crystal	theory	remark	density [g/cm³]
amorphous Ge46S28Te26	ML-r²SCAN+rVV10	a learned potential made the glass	4.57
a-Ge–Sb–Se (37 at.% Ge, 30 at.% Sb and 33 at.% Se)	ML-r²SCAN+rVV10	a learned potential made the glass	5.29
a-La–As–Se (9 at.% La, 19 at.% As and 72 at.% Se)	ML-r²SCAN+rVV10	a learned potential made the glass	4.66
amorphous N70Si30 oxynitride with 20% N	ML-r²SCAN+rVV10	a learned potential made the glass	2.98
amorphous tantalum magnesium aluminum oxide (Mg/(Ta+Mg+Al) = 0.12, Al/(Ta+Mg+Al) = 0.09)	ML-r²SCAN+rVV10	a learned potential made the glass	7.04
amorphous La52B34Al14 oxide	ML-r²SCAN+rVV10	a learned potential made the glass	4.98
a-SiSrCaOx (Si:Sr:Ca = 66:29:5)	ML-r²SCAN+rVV10	a learned potential made the glass	3.10
amorphous Co57Fe19Ta15Ni9	ML-r²SCAN	a learned potential made the glass	10.53
amorphous Sn44N30Al26 oxide	ML-r²SCAN+rVV10	a learned potential made the glass	5.07
a-AlSiLaOx (Al:Si:La = 62:23:15)	ML-r²SCAN+rVV10	a learned potential made the glass	3.56
a-Al-Si-O-N (cation ratio Al:Si = 57:43, N/(N+O) = 0.43)	ML-r²SCAN+rVV10	a learned potential made the glass	2.98
amorphous Ge39S20Te41	ML-r²SCAN+rVV10	a learned potential made the glass	4.77
amorphous Fe69B18Cr13	ML-r²SCAN	a learned potential made the glass	7.23
a-AlLuHfBiOx (Al:Lu:Hf:Bi = 39:34:19:8)	ML-r²SCAN+rVV10	a learned potential made the glass	7.32
amorphous In49Hg45Zn6 oxide	ML-r²SCAN+rVV10	a learned potential made the glass	7.30
a-ZnLaSiOx (Zn:La:Si = 70:17:13)	ML-r²SCAN+rVV10	a learned potential made the glass	5.34